Approximate values: calculated results with some random noise added.

We report the approximate r2SCAN lowest calculated energy vs. the NN pair (charge 0, separation 4.04 Å) for N incorporated on the O sublattice neighboring a Ga antisite on the Zn site in monoclinic InGaZnO4 (P2/m, alloy in an ordered configuration) as about 0.5 eV.
The approximate r2SCAN number for the lowest calculated energy vs. the NN pair (charge 0, separation 4.6 Å) of Nb incorporated on the W sublattice neighboring Cl incorporated on the S sublattice in 2H-WS2 is 0.69 eV.
Applied to O incorporated on the N sublattice neighboring C incorporated on the Si sublattice in β-Si3N4 (P63/m), approximate r2SCAN gives the lowest calculated energy vs. the NN pair (charge +1, separation 3.38 Å) as about 1.88 eV.
Within the approximate r2SCAN approximation, the lowest calculated energy vs. the NN pair (charge +4, separation 3.73 Å) for a missing N atom neighboring Si incorporated on the Ga sublattice in GaN (remark: Si_Ga–v_N(+4) may not be converged) takes the value -0.60 eV.
Going by approximate r2SCAN, the lowest calculated energy vs. the NN pair (charge +2, separation 3.74 Å) for O incorporated on the N sublattice neighboring Ge incorporated on the Ga sublattice in GaN should be -0.5 eV.
Result for N incorporated on the O sublattice neighboring F incorporated on the O sublattice in tetragonal HfSiO4 (I41/amd), approximate r2SCAN level, lowest calculated energy vs. the NN pair (charge 0, separation 4.19 Å): about 0.02 eV.
The entry for Cl on O's site next to Na on Zn's site in wurtzite ZnO (P63mc) records the approximate r2SCAN lowest calculated energy vs. the NN pair (charge 0, separation 4.57 Å) as 0.28 eV.
For reference, the approximate r2SCAN lowest calculated energy vs. the NN pair (charge -1, separation 3.96 Å) for Ca on Zr's site next to F on O's site in monoclinic ZrO2 (P21/c) is about 0.46 eV.
Note on P incorporated on the N sublattice neighboring Cd incorporated on the Ga sublattice in GaN (remark: Cd_Ga–P_N can rearrange into a lower defect): lowest calculated energy vs. the NN pair (charge -1, separation 3.23 Å) with approximate r2SCAN is -0.69 eV.
The table lists the approximate r2SCAN lowest calculated energy vs. the NN pair (charge -1, separation 3.9 Å) for a vacancy of O next to a vacancy of Sc in cubic Sc2O3 (Ia-3) as about 1.51 eV.
System: N incorporated on the O sublattice neighboring Ge incorporated on the Ga sublattice in β-Ga2O3 (C2/m); functional: approximate r2SCAN; lowest calculated energy vs. the NN pair (charge 0, separation 4.41 Å): about 0.52 eV.
We report the approximate r2SCAN lowest calculated energy vs. the NN pair (charge -1, separation 4.08 Å) for Si incorporated on the Ge sublattice neighboring N incorporated on the O sublattice in alpha-quartz GeO2 as -0.4 eV.
Going by approximate r2SCAN, the lowest calculated energy vs. the NN pair (charge -4, separation 4.2 Å) for C on O's site next to Mg on Hf's site in HfZrO4 (Pc, an ordered alloy) should be about -0.75 eV.
At the approximate r2SCAN level, the lowest calculated energy vs. the NN pair (charge -2, separation 3.3 Å) for Al on Si's site next to C on N's site in β-Si3N4 (P63/m) is -0.96 eV.
Within approximate r2SCAN, the lowest calculated energy vs. the NN pair (charge -1, separation 4.56 Å) for a missing Zn atom neighboring In incorporated on the Zn sublattice in ZnO comes to 0.51 eV.
